Neural-network predictions for possibly hypothetical materials.

Na3LiSb3AsS8 (space group I4/mmm)
functional: ML-r2SCAN+rVV10
predicted least direct gap: 1.2 eV

Sc4Ga15Ni3Rh5Au (space group P4/mmm)
functional: ML-r²SCAN
elastic constant (C11): 200 GPa